Estimated by a model fitted to DFT

Crystal	Case	Functional	Result
diamond cubic Si	nearest-neighbour pair of one As atom in place of a host Si atom and a single Na interstitial	ML-HSE06	binding energy at E_F = the conduction band's bottom 0.09 eV
monoclinic HfO2	complex of a niobium atom occupying a hafnium site and a copper atom at an interstitial site	ML-HSE06	defect-pair binding energy for Nb_Hf(+1) + Cu_i(+1) → Nb_Hf–Cu_i(+2) 0 eV